Estimates, from a fitted model

Columns: ML-estimated band gap [eV]; ML-estimated Young's modulus [GPa]; ML-estimated heat of formation [eV/atom]
SmAgOTe | 2.0, 77, -1.96
Ba$_{0.97}$Pr$_{0.03}$HfO$_3$ | 5.4, 250, -3.74
Cs$_2$Zn$_{0.97}$Cd$_{0.03}$Te$_8$Ge$_3$ (P2$_1$2$_1$2$_1$, No. 19) | 1.1, 22, -0.48
ZnCd3(SeCl2)2 | 2.8, 35, -1.12
EuLi$_2$SnSe$_4$ | 2.0, 45, -1.33
Mn$_2$CO$_4$ | 4.9, 100, -1.90
Gd4GaAsS9 | 2.4, 79, -1.73
YNb$_2$BiO$_8$ | 3.4, 140, -2.79
LuNdSO$_6$ | 6.4, 120, -3.02
Al$_{0.8}$In$_{0.2}$P | 2.4, 110, -0.69
K3Cu2Cl7 | 2.0, 21, -1.53
TlGa$_3$Ag$_{12}$Te$_{11}$ | 0.9, 29, -0.23
Er$_2$Cd$_2$Sb$_4$S$_{11}$ | 1.5, 53, -0.87
ScKTe2 | 1.7, 49, -1.44
CeCoSe$_2$O | 0.70, 90, -1.75
C4N2S2BrI | 2.8, 14, 0.34
SbTe$_2$S$_2$I$_3$ | 1.3, 20, -0.12
RbNa$_2$Ga$_{0.1}$P$_{0.9}$ | 1.1, 25, -0.41
Si$_{11}$(CuCl$_6$)$_5$ | 3.8, 15, -1.13
Cd3AgSbS6 | 2.0, 42, -0.47
LaZnAgTeS$_2$ | 1.8, 67, -1.24
Cu$_{0.3}$Ag$_{0.8}$Bi$_{0.97}$Pd$_{0.14}$Pt$_{0.83}$S$_{2.96}$ | 0.8, 49, -0.35
Si$_{0.03}$Pb$_{0.97}$Se | 0.26, 66, -0.49
LaBr$_{2.97}$I$_{0.03}$ | 5.3, 35, -2.34